Machine-learning estimates, not calculations

Calculations on Na on Be's site next to S on O's site in wurtzite BeO in P63mc with ML-predicted HSE06 yield a complex binding energy (energy released on pairing) for Na_Be^- + S_O^2- ⇌ (Na_Be-S_O)^3- of -0.31 eV. With surrogate HSE06, we obtain for nickel replacing gallium next to molybdenum replacing gallium in wurtzite gallium nitride in P6_3mc, #186 a complex binding energy (energy released on pairing) for p-type limit, E_F = E_v of -0.03 eV.